Estimates for ideal, clean interfaces

Cmme Pb2OClF(010) on F-43m CdSe(110) was studied in estimated r2SCAN+rVV10, where its W_sep equals 0.35 J/m2. NiF2(100) [P42/mnm]/K2O(110) [Fm-3m] was studied in estimated r2SCAN+rVV10, where its W_sep equals 1.3 J/m2. Within estimated r2SCAN+rVV10, NdNbO4(22-1) [C2/c]/MgTi2O5(001) [Cmcm] is found to have a W_sep of 1.43 J/m2. the Ca(111)/B-ended MoB2(0001) interface was studied in estimated r2SCAN+rVV10 (remark: this method has passed no lab check, and failed one on pairs that react), where its W_sep equals 3.25 J/m2. Within estimated r2SCAN+rVV10, Hf3Al3C5(0001) [P63/mmc]/ZrTe2(0001) [P-3m1] is found to have a W_sep of 1.22 J/m2. Within estimated r2SCAN+rVV10, Pd3S(001) [Cmcm]/Pd5B2(100) [C2/c] is found to have a W_sep of 2.9 J/m2. Within estimated r2SCAN+rVV10, Im-3m Ta(110) on Pmn21 Ag3PS4(100) (remark: this method failed a lab check: work of separation) is found to have a W_sep of 2.94 J/m2. Within estimated r2SCAN+rVV10, W(110) [Im-3m]/CoSi(100) [P213] is found to have a W_sep of 4.62 J/m2. ThNi2(0001) [P6/mmm]/ErAs(100) [Fm-3m] was studied in estimated r2SCAN+rVV10, where its W_sep equals 2.44 J/m2. MoN(10-11) [P63mc]/NbIr3(110) [Pm-3m] was studied in estimated r2SCAN+rVV10, where its W_sep equals 4.32 J/m2. Within estimated r2SCAN+rVV10, Ca(111) [Fm-3m]/LiGa(111) [Fd-3m] is found to have a W_sep of 1.06 J/m2. Within estimated r2SCAN+rVV10, Zr3AlN(010) [Cmcm]/In(101) [I4/mmm] is found to have a W_sep of 3.01 J/m2. Ir3Si(001) [I4/mcm]/CaCN2(01-12) [R-3m] was studied in estimated r2SCAN+rVV10 (remark: this method failed a lab check: work of separation), where its W_sep equals 1.05 J/m2. Within estimated r2SCAN+rVV10, Ni2Si(100) [Pnma]/CaMoO4(112) [I41/a] (remark: this method failed a lab check: work of separation) is found to have a W_sep of 1.19 J/m2. F-43m ZrCoBi(110) on Fd-3m Si(110) was studied in estimated r2SCAN+rVV10, where its W_sep equals 2.4 J/m2. Within estimated r2SCAN+rVV10, YAg(111) [Pm-3m]/YSb(100) [Fm-3m] is found to have a W_sep of 1.53 J/m2. Within estimated r2SCAN+rVV10, Ti2O(01-11) [P-3m1]/Ru(0001) [P63/mmc] is found to have a W_sep of 4.52 J/m2. Within estimated r2SCAN+rVV10, P-3m1 SrMg2N2(10-11) on Fd-3m Ge(100) is found to have a W_sep of 0.97 J/m2. ZrGe2(001) [Cmcm]/Hf5Te4(110) [I4/m] was studied in estimated r2SCAN+rVV10, where its W_sep equals 1.76 J/m2. the Os(0001)/TaN-ended ε-TaN-structured TaN(0001) interface was studied in estimated r2SCAN+rVV10 (remark: this method has passed no lab check, and failed one on pairs that react), where its W_sep equals 3.46 J/m2. Within estimated r2SCAN+rVV10, Nb2O5(100) [C2/c]/BiAlO3(11-20) [R3c] is found to have a W_sep of 1.16 J/m2. Within estimated r2SCAN+rVV10, Im-3m Na(100) on P63/mmc Co(0001) is found to have a W_sep of 1.34 J/m2. Within estimated r2SCAN+rVV10, Zr(0001) [P63/mmc]/RbSmO2(10-14) [R-3m] (remark: this method failed a lab check: work of separation) is found to have a W_sep of 1.44 J/m2. TbZn(100) [Pm-3m]/HfN(100) [Fm-3m] was studied in estimated r2SCAN+rVV10, where its W_sep equals 2.47 J/m2.